A fitted model's guesses (not calculations)

triclinic Ti3V2SnPb2O15 (#2)
functional: ML-DFT (r2SCAN)
birefringence: 0.085

orthorhombic Cr3Ag4Al4 (#71)
functional: ML-DFT (r2SCAN)
wavelength (dip in reflectance): 508 nm

monoclinic Tl2U2SnSe6 (#12)
functional: ML-r²SCAN+rVV10
net moment: 0.119 μB/atom

monoclinic C9H8AgN5Nb3S2 (#4)
functional: ML-r²SCAN+rVV10 shifted to the HSE06 gap
Abbe number: 8.6